Estimated by a model fitted to DFT

{"formula": "α-quartz SiO2", "case": "Sn_Si-K_i pair", "xc": "ML-predicted HSE06", "fixed-charge binding energy (q = -1) [eV]": 3.42}
{"formula": "HfZrO4", "sg": "Pc", "case": "nearest-neighbour pair of one K atom in an interstitial position and C at an interstitial site, an ordered alloy", "xc": "ML-estimated HSE06", "charge-conserving binding energy for C_i(+4) + K_i(+1) → C_i–K_i(+5) [eV]": -0.33}
{"formula": "θ-Al2O3", "case": "Cu_Al-Zn_Al pair", "xc": "ML-HSE06", "binding energy with the Fermi level at the valence band's top [eV]": 0.02}
{"formula": "zinc-blende ZnSe", "case": "Be replacing a Zn atom next to a V_Zn vacancy", "xc": "estimated HSE06", "remark": "shallow levels aren't counted", "transition level above valence band (0/-1) [eV]": 0.62}
{"formula": "HfSiO4", "sg": "I41/amd", "case": "complex of one Br atom in place of a host O atom and a single C interstitial at nearest-neighbour separation", "xc": "ML-predicted HSE06", "energy released by the reaction Br_O(+1) + C_i(+4) → Br_O–C_i(+5) [eV]": -1.24}
{"formula": "tetragonal SnO", "case": "Na_Sn-Fe_i complex", "xc": "surrogate HSE06", "binding energy evaluated at the conduction band's bottom [eV]": 0.75}
{"formula": "wurtzite ZnO", "sg": "P63mc", "case": "complex of a N atom occupying an O site and a N_i interstitial", "xc": "estimated HSE06", "neutral binding energy [eV]": 1.48}
{"formula": "MgO", "case": "interstitial Cl in charge state +3, rock-salt", "xc": "ML-HSE06", "diffusion barrier [eV]": 1.66}
{"formula": "TiO2", "sg": "P42/mnm", "case": "migration of interstitial Cr, rutile, charge +6", "xc": "ML-predicted r2SCAN", "long-range migration barrier [eV]": 1.02}
{"formula": "LiTaO3", "sg": "R3c", "case": "Pd on interstitial sites in charge state 0, rhombohedral", "xc": "ML-estimated HSE06", "diffusion barrier [eV]": 0.75}
{"formula": "beta-Si3N4", "case": "H_i defect immediately neighbouring a single Zr atom replacing Si", "xc": "ML-predicted HSE06", "binding energy at E_F = the valence band's top [eV]": 0.31}
{"formula": "ZB GaAs", "case": "complex of one Ba atom in place of a host Ga atom and Fe on the Ga sublattice at nearest-neighbour separation", "xc": "surrogate HSE06", "charge-neutral pair binding energy [eV]": 0.38}
{"formula": "BAs", "case": "La on B moving with a neighbouring V_B with charge -1, zinc-blende", "xc": "ML-predicted HSE06", "kinetic barrier to long-range diffusion [eV]": 4.14}
{"formula": "wurtzite AlN", "case": "P_N with a neighbouring V_N, q = +3", "xc": "surrogate r2SCAN", "migration barrier [eV]": 3.39}
{"formula": "monoclinic HfO2", "case": "lithium at a hafnium site beside barium at a hafnium site", "xc": "estimated HSE06", "binding energy (positive if they attract) (between neutral defects) [eV]": 2.28}
{"formula": "fluorite CeO2", "case": "1NN complex of one Be atom in an interstitial position with a single Ce vacancy", "xc": "ML-HSE06", "binding energy associated with v_Ce(-1) + Be_i(+2) → v_Ce–Be_i(+1) [eV]": 2.11}
{"formula": "monoclinic ZrO2", "case": "Ge at a Zr site beside a Ba_Zr substitution", "xc": "ML-estimated HSE06", "energy lowering upon pairing, Ba_Zr(0) + Ge_Zr(0) → Ba_Zr–Ge_Zr(0) [eV]": 1.46}
{"formula": "2H-WSe2", "sg": "P63/mmc", "case": "Mo_W substitutional defect and In substituting for W side by side", "xc": "ML-predicted HSE06", "binding energy (positive if they attract) (Fermi level at the conduction band's bottom) [eV]": -0.15}
{"formula": "quartz-type GeO2", "case": "S on interstitial sites [-2]", "xc": "ML-predicted r2SCAN", "migration barrier [eV]": 0.49}
{"formula": "wurtzite GaN", "sg": "P63mc", "case": "complex of aluminum substituting for gallium and a sodium atom occupying a gallium site", "xc": "ML-estimated HSE06", "remark": "shallow levels aren't counted", "position of the -1/-2 level above the VBM [eV]": 1.13}
{"formula": "GaP", "sg": "F-43m", "case": "As migration by the interstitial mechanism, zinc-blende, charge -1", "xc": "ML-HSE06", "hopping barrier for long-range diffusion [eV]": 0.89}
{"formula": "In0.5Ga0.5As, with In and Ga in alternate (001) planes (the real alloy is mostly random)", "case": "Se substituting for As in the first coordination shell of the Sr-on-In substitution", "xc": "ML-predicted HSE06", "binding energy in the neutral charge state [eV]": 1.17}
{"formula": "orthorhombic Si2N2O", "case": "single C atom replacing N in the first coordination shell of the Cu_i defect", "xc": "surrogate HSE06", "remark": "shallow levels aren't counted", "+1/0 thermodynamic level below the CBM [eV]": 4.78}
{"formula": "fluorite CaF2", "case": "O substituting for F in the first coordination shell of interstitial Cu", "xc": "ML-HSE06", "neutral binding energy [eV]": 5.16}